| crystal | space group | method | remark | result |
|---|---|---|---|---|
| BaAl$_{2}$O$_{4}$ | P1 | ML-r2SCAN meta-GGA | - | electron polaron stabilization energy 149 meV |
| Hf$_{2}$MoAl$_{3}$ | Cmmm | ML-r2SCAN meta-GGA | - | Re(ε) at 633 nm 0.3 |
| V$_{3}$Ir$_{7}$ | C2/m | ML-r2SCAN meta-GGA | - | plasma frequency along the direction where it is highest 4.32 eV |
| LaPdAu$_{3}$ | P2$_{1}$/m | ML-r2SCAN meta-GGA | - | volume-specific absorption cross-section σ$_{abs}$/V of a small sphere in H₂O (400–700 nm) 18.1 μm²/μm³ |
| CaCu5-type ThIr$_{5}$ (11$\bar{2}$1) deposited on cubic yttrium nitride (100) | - | ML-r²SCAN+rVV10 with HSE06 band edges | this method failed a lab check | p-SBH 1.00 eV |
| vanadium (110) on niobium nitride (110) (rock salt structure) | - | ML-r²SCAN+rVV10 | this method failed a lab check | work of adhesion (capped at twice the metal surface energy) 4.89 J m-2 |
| CaBiSc$_{2}$O$_{6}$ | R3 | ML-r²SCAN+rVV10 | - | ρ$_{calc}$ 5.57 g/cm3 |
| Li2La4In6Pt3 | P2/m | ML-r2SCAN meta-GGA | - | volume-specific absorption cross-section σ$_{abs}$/V of a small sphere in H₂O (400–700 nm) 19.0 μm²/μm³ |